These calculated values have been blurred a little, so none is exact

| Compound | Space group | Case | Functional | Remark | Result |
|---|---|---|---|---|---|
| zircon-type hafnium silicate | - | fluorine–fluorine complex ($\mathrm{F_{O}}$–$\mathrm{F_{O}}$) | approximate hybrid DFT (HSE06) | some electrons of F_O–F_O(-4) may be the host's own; the host may rearrange around F_O(-1) | binding energy of the complex for ($\mathrm{F_{O}}$-$\mathrm{F_{O}}$)$^{4-}$ from $\mathrm{F_{O}}^{1-}$ + $\mathrm{F_{O}}^{1-}$ + 2 e⁻ (energy released on pairing) -0.04 eV |
| alpha-quartz silica | P3$_{2}$21, no. 154 | sulfur–fluorine complex ($\mathrm{S_{O}}$–$\mathrm{F_{i}}$) | approximate hybrid DFT (HSE06) | - | (0/1-) acceptor level above the valence band 3.91 eV |
| c-boron nitride | - | carbon–carbon complex ($\mathrm{C_{B}}$–$\mathrm{C_{N}}$) | approximate hybrid DFT (HSE06) | - | binding energy of the complex for neutral defects (energy released on pairing) 5.96 eV |
| wurtzite ZnO | P63mc | N on O's site next to a vacancy of Zn | approximate hybrid DFT (HSE06) | N_O–v_Zn(+3) can rearrange into a lower defect; N_O–v_Zn can rearrange into a lower defect | (3+/1+) transition level below the conduction band 2.1 eV |
| monoclinic gallium oxide | - | nitrogen-on-oxygen substitution ($\mathrm{N_{O}}$) | approximate hybrid DFT (HSE06) | - | (4+/2+) transition level above the valence band 1.24 eV |
| monoclinic HfO2 | P21/c | Sc on Hf's site next to interstitial H | approximate hybrid DFT (HSE06) | - | binding energy of the complex for ($\mathrm{Sc_{Hf}}$-$\mathrm{H_{i}}$)$^{2-}$ from $\mathrm{Sc_{Hf}}^{1-}$ + $\mathrm{H_{i}}^{1-}$ (energy released on pairing) -0.19 eV |
| InGaZnO$_{4}$ (IGZO) | P2/m, no. 10 | cobalt diffusing interstitially, ordered crystalline, +2 charge state, unpaired electrons: 3 | approximate hybrid DFT (HSE06) | - | migration barrier E$_{m}$ in the [0 1 0] direction 0.83 eV |
| Sc$_{2}$O$_{3}$ (scandium oxide) | Ia-3, no. 206 | diffusion of oxygen-site chlorine via oxygen vacancies, bixbyite, +1 charge state | approximate DFT (r2SCAN) | At the lowest form or the saddle a carrier is only weakly bound, and spreads over much of the supercell | 3D migration barrier 2.68 eV |
| 2H-WSe2 | P63/mmc | Cl on Se's site next to a vacancy of W | approximate hybrid DFT (HSE06) | - | (0/1-) acceptor level above the valence band 0.84 eV |
| monoclinic zirconia | - | carbon–carbon complex ($\mathrm{C_{O}}$–$\mathrm{C_{O}}$) | approximate hybrid DFT (HSE06) | C_O–C_O(+8) has rearranged away from the named sites; C_O–C_O(+8) may not be converged; the host may rearrange around C_O(+4); a level of C_O–C_O may be missing | binding energy of the complex for ($\mathrm{C_{O}}$-$\mathrm{C_{O}}$)$^{8+}$ from $\mathrm{C_{O}}^{4+}$ + $\mathrm{C_{O}}^{4+}$ (energy released on pairing) -1.18 eV |
| hexagonal La2O3 | P-3m1 | Si on La's site next to Sr on La's site | approximate hybrid DFT (HSE06) | the host may rearrange around Si_La–Sr_La(+2) | (2+/1+) double donor level above the valence band 0.69 eV |
| 2H-molybdenum disulfide | - | fluorine–nitrogen complex ($\mathrm{F_{S}}$–$\mathrm{N_{S}}$) | approximate hybrid DFT (HSE06) | - | binding energy of the complex for ($\mathrm{F_{S}}$-$\mathrm{N_{S}}$)$^{1-}$ from $\mathrm{F_{S}}^{0}$ + $\mathrm{N_{S}}^{1-}$ (energy released on pairing) 0.42 eV |
| wurtzite gallium nitride | - | fluorine–oxygen complex ($\mathrm{F_{N}}$–$\mathrm{O_{N}}$) | approximate hybrid DFT (HSE06) | - | binding energy of the complex for ($\mathrm{F_{N}}$-$\mathrm{O_{N}}$)$^{1+}$ from $\mathrm{F_{N}}^{0}$ + $\mathrm{O_{N}}^{1+}$ (energy released on pairing) 0.54 eV |
| zinc-blende GaAs | F-43m | C on As's site next to N on As's site | approximate hybrid DFT (HSE06) | - | binding energy of the complex for neutral defects (energy released on pairing) -0.18 eV |
| rhombohedral lanthanum aluminate | R-3c, no. 167 | oxygen divacancy ($\mathrm{V_{O}}$–$\mathrm{V_{O}}$) | approximate hybrid DFT (HSE06) | - | binding energy of the complex for ($\mathrm{V_{O}}$-$\mathrm{V_{O}}$)$^{2+}$ from $\mathrm{V_{O}}^{1+}$ + $\mathrm{V_{O}}^{1+}$ (energy released on pairing) 0.09 eV |
| MgO (magnesium oxide) | Fm-3m, no. 225 | antimony diffusing interstitially, rock-salt, +5 charge state | approximate hybrid DFT (HSE06) | 1 of the search's elastic bands or relaxations gave no result, which could hide a lower path; In r2SCAN another form that isn't compact lies up to 0.5 eV below the one that the barrier counts from | 3D migration barrier 3.43 eV |
| alpha-quartz germanium dioxide | - | hafnium-on-germanium substitution ($\mathrm{Hf_{Ge}}$) | approximate hybrid DFT (HSE06) | - | (1+/0) donor level below the conduction band 5.31 eV |
| YF$_{3}$ (yttrium fluoride) | Pnma, no. 62 | titanium diffusing interstitially, orthorhombic, +2 charge state, unpaired electrons: 2 | approximate DFT (r2SCAN) | - | migration barrier E$_{m}$ in the [0 1 0] direction 1.71 eV |
| diamond cubic silicon | Fd-3m, no. 227 | bismuth–carbon complex ($\mathrm{Bi_{Si}}$–$\mathrm{C_{i}}$) | approximate hybrid DFT (HSE06) | - | binding energy of the complex for p-type limit, E$_{F}$ = E$_{v}$ (energy released on pairing) 0.33 eV |
| 3C-silicon carbide | F-43m, no. 216 | phosphorus–vacancy complex ($\mathrm{P_{Si}}$–$\mathrm{V_{C}}$) | approximate hybrid DFT (HSE06) | - | binding energy of the complex for ($\mathrm{P_{Si}}$-$\mathrm{V_{C}}$)$^{2+}$ from $\mathrm{P_{Si}}^{1+}$ + $\mathrm{V_{C}}^{1+}$ (energy released on pairing) 0.08 eV |
| diamond-cubic germanium | Fd-3m, no. 227 | bismuth–indium complex ($\mathrm{Bi_{Ge}}$–$\mathrm{In_{Ge}}$) | approximate hybrid DFT (HSE06) | - | binding energy of the complex for p-type limit, E$_{F}$ = E$_{v}$ (energy released on pairing) 0.8 eV |
| ZnSe (zinc selenide) | F-43m, no. 216 | copper diffusing interstitially, zinc-blende, +1 charge state | approximate DFT (r2SCAN) | - | 3D migration barrier 0.5 eV |
| β-silicon nitride | P6$_{3}$/m, no. 176 | phosphorus–silicon complex ($\mathrm{P_{Si}}$–$\mathrm{Si_{N}}$) | approximate hybrid DFT (HSE06) | P_Si–Si_N(+2) can rearrange into a lower defect; the host may rearrange around P_Si–Si_N(+2); P_Si–Si_N(0) can rearrange into a lower defect; P_Si–Si_N can rearrange into a lower defect | (2+/0) transition level above the valence band 2.29 eV |
| theta-alumina | - | vacancy–hydrogen complex ($\mathrm{V_{Al}}$–$\mathrm{H_{i}}$) | approximate hybrid DFT (HSE06) | - | binding energy of the complex for ($\mathrm{V_{Al}}$-$\mathrm{H_{i}}$)$^{0}$ from $\mathrm{V_{Al}}^{1-}$ + $\mathrm{H_{i}}^{1+}$ (energy released on pairing) 1.99 eV |
| Si$_{2}$N$_{2}$O (disilicon dinitride oxide) | Cmc2$_{1}$, no. 36 | carbon diffusing interstitially, orthorhombic, -2 charge state | approximate hybrid DFT (HSE06) | - | migration barrier E$_{m}$ in the [0 0 1] direction 2.16 eV |
| ordered Hf$_{0.5}$Zr$_{0.5}$O$_{2}$ | Pc, no. 7 | magnesium-on-hafnium substitution ($\mathrm{Mg_{Hf}}$), modeled as an ordered alloy | approximate hybrid DFT (HSE06) | the host may rearrange around Mg_Hf(+1); a lower state of Mg_Hf(+1) may be missing; the host may rearrange around Mg_Hf(0) | (1+/0) donor level above the valence band 0.55 eV |
| zircon-type ZrSiO$_{4}$ | - | vacancy–hydrogen complex ($\mathrm{V_{O}}$–$\mathrm{H_{i}}$) | approximate hybrid DFT (HSE06) | the atom fills the vacancy | (3+/1+) transition level above the valence band 2.16 eV |
| SnO (tin monoxide) | P4/nmm, no. 129 | indium diffusing interstitially, tetragonal, +1 charge state | approximate hybrid DFT (HSE06) | - | ΔE$_{m}$ for migration in the (0 0 1) plane 0.34 eV |
| BeO (beryllium oxide) | P6$_{3}$mc, no. 186 | diffusion of beryllium-site indium via beryllium vacancies, wurtzite, -1 charge state | approximate DFT (r2SCAN) | - | ΔE$_{m}$ for migration in the (0 0 1) plane 1.61 eV |
| rutile (titanium dioxide) | - | magnesium–hydrogen complex ($\mathrm{Mg_{Ti}}$–$\mathrm{H_{i}}$) | approximate hybrid DFT (HSE06) | sensitive to the host's soft mode; the host may rearrange around Mg_Ti–H_i(+2); the host may rearrange around Mg_Ti–H_i(+1) | (2+/1+) double donor level below the conduction band 2.93 eV |
| In$_{2}$O$_{3}$ (indium oxide) | Ia-3, no. 206 | tungsten diffusing interstitially, bixbyite, +4 charge state | approximate DFT (r2SCAN) | In r2SCAN a form with the displaced host atom further from the guest, or the host further rearranged, lies up to 1.2 eV below the lowest compact form; If the spin changes on the way, to 2 unpaired electrons, the barrier in r2SCAN could be as low as 1.58 eV; If the spin changes on the way, to 2 unpaired electrons, the barrier in HSE06 could be as low as 1.50 eV | 3D migration barrier 1.84 eV |